Properties predicted by machine learning for known or invented materials:

ML-r²SCAN predicts that tetragonal Ag2MgS4Si (I-42m) has a predicted hydrostatic deformation potential of the lowest direct gap (dE/d ln V) of -3.33 eV.
ML-r2SCAN+rVV10 predicts that hexagonal GaK6Na3Sb4 (P6_3/mmc) has a predicted hydrostatic deformation potential of the lowest direct gap (dE/d ln V) of -1.62 eV.
ML-r²SCAN gives orthorhombic BaCu4Ge2O22Sr3V4 (Cmm2) a predicted hydrostatic deformation potential of the lowest direct gap (dE/d ln V) of 0.16 eV.
ML-r²SCAN predicts that monoclinic InS5SrTa (C2/c) has a predicted hydrostatic deformation potential of the lowest direct gap (dE/d ln V) of 1.35 eV.